None of the values below was calculated or measured; each is a machine-learned estimate of what the named method would yield. Some random noise has been added.

For Ru substituting for Zn with the S monovacancy as its nearest neighbour in ZnS (F-43m) (remark: all defects neutral), estimated HSE06 gives the defect-pair binding energy as about 1.4 eV.
What does estimated HSE06 give for the binding energy (neutral pair relative to its separate neutral parts, positive if bound) of Na at a site normally held by Al adjacent to substitutional Ag on the Al site in rhombohedral LaAlO3? about -0.4 eV.
Here the pair stabilization energy (energy saved by combining two neutral defects into a neutral complex) for a single Hf vacancy and interstitial Ni side by side in monoclinic HfO2 is given by estimated HSE06 as 7.5 eV.
Turning to ZrO2 (P21/c) with the Cr interstitial sitting right next to one Ni atom in place of a host Zr atom (remark: all defects neutral), the estimated HSE06 pairwise binding energy amounts to 6.4 eV.
